Calculated results with some random noise added

compound  symmetry  system  theory  result
monoclinic alumina  C2/m  diffusion of interstitial tungsten, θ-phase, q = +2, unpaired electrons: 2  approximate DFT-r2SCAN  migration barrier (along [0 1 0]) 0.71 eV
monoclinic HfO2  P21/c  C on O's site next to La on Hf's site  approximate DFT-HSE06  transition level above valence band (+2/0) 2.61 eV